According to ML-r2SCAN+rVV10 with HSE06 band edges, Cu₃Au(111) bonded to zircon-structured HfSiO₄(100) has an n-type Schottky barrier of 2.75 eV.
At the ML-r2SCAN+rVV10 with HSE06 band edges level, CuPd(110) bonded to zinc blende-structured BAs(110) shows an n-type Schottky barrier of 1.52 eV.
According to ML-r2SCAN+rVV10 with HSE06 band edges, Cd(0001) bonded to Sr-terminated orthorhombic perovskite-structured SrHfO₃(101) has an n-type Schottky barrier of 2.71 eV.
At the ML-r2SCAN+rVV10 with HSE06 band edges level, Pt₃Sn(111) bonded to β-YF3-structured YF₃(001) shows an n-type Schottky barrier of 4.96 eV.
At the ML-r2SCAN+rVV10 with HSE06 band edges level, Pd(111) bonded to fluorite-structured ThO₂(111) shows an n-type Schottky barrier of 3.15 eV.
According to ML-r2SCAN+rVV10 with HSE06 band edges, Au(001) bonded to K2NiF4-structured Sr₂TiO₄(001) has an n-type Schottky barrier of 1.66 eV.
According to ML-r2SCAN+rVV10 with HSE06 band edges, Tl(0001) bonded to scheelite-structured CaWO₄(001) has an n-type Schottky barrier of 0.81 eV.
According to ML-r2SCAN+rVV10 with HSE06 band edges, Sn(100) bonded to monoclinic tungsten trioxide-structured WO₃(001) has an n-type Schottky barrier of 0.21 eV.
At the ML-r2SCAN+rVV10 with HSE06 band edges level, Os(0001) on PbF2(111) (fluorite structure) shows an n-type Schottky barrier of 2.59 eV.
At the ML-r2SCAN+rVV10 with HSE06 band edges level, Be(0001) on Zr-ended CaZrO3(010) (orthorhombic perovskite structure) shows an n-type Schottky barrier of 2.20 eV.
At the ML-r2SCAN+rVV10 with HSE06 band edges level, Mo(110) bonded to SrO-terminated cubic perovskite-structured SrTiO₃(001) shows an n-type Schottky barrier of 0.20 eV.
According to ML-r2SCAN+rVV10 with HSE06 band edges, Re(0001) on BeAl2O4(101) (olivine structure) has an n-type Schottky barrier of 4.55 eV.
At the ML-r2SCAN+rVV10 with HSE06 band edges level, Pb(111) bonded to fluorite-structured CaF₂(111) shows an n-type Schottky barrier of 3.60 eV.
At the ML-r2SCAN+rVV10 with HSE06 band edges level, Ni(111) on PbF2(110) (fluorite structure) shows an n-type Schottky barrier of 2.43 eV.
At the ML-r2SCAN+rVV10 with HSE06 band edges level, RuAl(110) bonded to X1 oxyorthosilicate-structured La₂SiO₅(100) shows an n-type Schottky barrier of 2.64 eV.
At the ML-r2SCAN+rVV10 with HSE06 band edges level, Sn(100) bonded to rock salt-structured MgO(001) shows an n-type Schottky barrier of 3.94 eV.
According to ML-r2SCAN+rVV10 with HSE06 band edges, TiN(001) bonded to rock salt-structured BaO(001) has an n-type Schottky barrier of 0.32 eV.
At the ML-r2SCAN+rVV10 with HSE06 band edges level, Al(111) bonded to rock salt-structured BaO(001) shows an n-type Schottky barrier of 0.36 eV.
At the ML-r2SCAN+rVV10 with HSE06 band edges level, Mg(0001) on AlPO4(10−12) (berlinite structure) shows an n-type Schottky barrier of 2.00 eV.
According to ML-r2SCAN+rVV10 with HSE06 band edges, Na(110) bonded to SiO₂(111) (α-cristobalite type) has an n-type Schottky barrier of 2.76 eV.
According to ML-r2SCAN+rVV10 with HSE06 band edges, Rh(001) bonded to matlockite-structured LaOBr(001) has an n-type Schottky barrier of 1.69 eV.
At the ML-r2SCAN+rVV10 with HSE06 band edges level, Re(0001) on ThO2(110) (fluorite structure) shows an n-type Schottky barrier of 2.77 eV.
At the ML-r2SCAN+rVV10 with HSE06 band edges level, Ag(001) bonded to andalusite-structured Al₂SiO₅(101) shows an n-type Schottky barrier of 2.66 eV.
At the ML-r2SCAN+rVV10 with HSE06 band edges level, Sn(100) bonded to orthorhombic perovskite-structured NaTaO₃(001) shows an n-type Schottky barrier of 0.07 eV.